Estimates, from a fitted model

Columns: ML-estimated polycrystalline bulk modulus [gigapascals]; ML-estimated fusion temperature [K]; ML-estimated modulus of rigidity [GPa]
Au0.26Pd0.74Te2: 62, 966, 25.0
PdFeS₂: 80, 1261, 27.6
SrZn(SiO3)2: 99, 1567, 58
Dy₂Ba₄Ge₂S₁₁: 47.0, 1622, 24.1
FeBrO: 32.6, 1016, 18.7
GaCl₂F: 14.7, 443, 10.5
YAsW: 137, 2207, 66
Gd8Si3O8: 106, 2086, 56
TbNb2.4V3.6Sn6: 119, 1637, 74
Pr2Fe4O9 [Pbam]: 142, 1765, 62
Ti₀.₉₀₈Nb₀.₀₈Mo₀.₁₂Al₀.₈₉₂: 122, 1730, 73
Ba2MgAl4SO12: 89, 1704, 44.0
SbFe: 84, 1295, 57
SPN2 [R-3m]: 19.3, 577, 13.2
MnMg₂C₂O₈: 110, 1274, 55
CoCrSeAl: 119, 1475, 66
AgNiSi₂: 130, 1031, 52
Ga₉BaAs₂: 51, 806, 29.4
BaMgAsBr: 35.4, 1399, 22.2
LiCSN: 14.8, 554, 7.3
Pt₃Ga₂La₆O₁₅: 158, 1978, 58
Al2GeO5: 155, 1983, 92
Ru₄LaSe₁₂: 92, 1411, 49.4
Au₅Dy₂F₂₁: 24.3, 635, 12.1